Rough figures, taken from calculations and perturbed at random.

Turning to interstitial O at the Ge/Si0.25Ge0.75(001) interface (areal density 1.59 × 10¹⁴ cm⁻²) (remark: the alloy is an ordered stand-in), the approximate hybrid DFT (HSE06) partition energy (inside Ge less inside Si0.25Ge0.75) amounts to 1.9 eV.
The approximate DFT (r2SCAN) value of the partition energy (inside Al0.25Ga0.75As less inside GaAs) for Mn in place of Al or Ga at the interface of Al0.25Ga0.75As on GaAs(001) (1.56×10¹⁴ per cm²) is about 0.04 eV.
With exchange and correlation described by approximate hybrid DFT (HSE06), the partition energy (inside Ge less inside Si0.25Ge0.75) for Tl in place of Ge or Si at the interface of Ge on Si0.25Ge0.75(001) (1.59×10¹⁴ per cm²) (remark: the alloy is an ordered stand-in) is -0.14 eV.
The approximate DFT (r2SCAN) number for the partition energy (inside Si0.5Ge0.5 less inside Si) of O as an interstitial at the interface of Si0.5Ge0.5 on Si(110) (1.19×10¹⁴ per cm²) (remark: the alloy is an ordered stand-in) is -0.23 eV.
What does approximate hybrid DFT (HSE06) give for the partition energy (inside Ge less inside Si) of an interfacial Bi_Ge or Bi_Si defect in the Ge/Si(001) heterostructure (areal density 1.69 × 10¹⁴ cm⁻²)? 0.11 eV.
The approximate hybrid DFT (HSE06) result for the partition energy (inside Si0.5Ge0.5 less inside Si) of interstitial Br at the Si0.5Ge0.5/Si(110) interface (areal density 1.19 × 10¹⁴ cm⁻²) (remark: another sort of site lies lower; the alloy is an ordered stand-in) is about -0.30 eV.
With exchange and correlation described by approximate hybrid DFT (HSE06), the partition energy (inside Si0.5Ge0.5 less inside Si) for B in place of Ge or Si at the interface of Si0.5Ge0.5 on Si(110) (1.19×10¹⁴ per cm²) (remark: the alloy is an ordered stand-in) is -0.28 eV.
The approximate hybrid DFT (HSE06) number for the partition energy (inside GaP less inside Si) of H as an interstitial at the interface of GaP on Si(001) (1.69×10¹⁴ per cm²) is 0.25 eV.
In the approximate hybrid DFT (HSE06) description of Se in place of Ge or Si at the interface of Ge on Si(111) (1.95×10¹⁴ per cm²), the partition energy (inside Ge less inside Si) is 0.3 eV.
In the approximate DFT (r2SCAN) description of a substitutional Be impurity (Ga or In site) at the In0.25Ga0.75N/GaN(0001) interface (areal density 2.85 × 10¹⁴ cm⁻²), the partition energy (inside In0.25Ga0.75N less inside GaN) is -0.40 eV.
Within approximate DFT (r2SCAN), the partition energy (inside Al0.5Ga0.5As less inside GaAs) for Bi substituting for As at the Al0.5Ga0.5As/GaAs(001) heterointerface (areal density 1.56 × 10¹⁴ cm⁻²) comes to 0.4 eV.
What does approximate hybrid DFT (HSE06) give for the partition energy (inside AlN less inside GaN) of a substitutional Si impurity (Al or Ga site) at the AlN/GaN(0001) interface (areal density 2.85 × 10¹⁴ cm⁻²)? 0.7 eV.
For interstitial F at the AlAs/GaAs(001) interface (areal density 1.56 × 10¹⁴ cm⁻²), we find the approximate DFT (r2SCAN) partition energy (inside AlAs less inside GaAs) to be about -0.61 eV.
Evaluating the partition energy (inside In0.25Ga0.75N less inside GaN) for a substitutional Be impurity (Ga or In site) at the In0.25Ga0.75N/GaN(0001) interface (areal density 2.85 × 10¹⁴ cm⁻²) with approximate DFT (r2SCAN) gives about -0.3 eV.
Entry for interstitial Cl at the Si0.5Ge0.5/Ge(001) interface (areal density 1.55 × 10¹⁴ cm⁻²) (remark: the alloy is an ordered stand-in): approximate hybrid DFT (HSE06) partition energy (inside Si0.5Ge0.5 less inside Ge) = about -0.13 eV.
Checked the approximate hybrid DFT (HSE06) partition energy (inside In0.25Ga0.75As less inside GaAs) for interstitial H at the In0.25Ga0.75As/GaAs(001) interface (areal density 1.56 × 10¹⁴ cm⁻²) and got -0.3 eV.
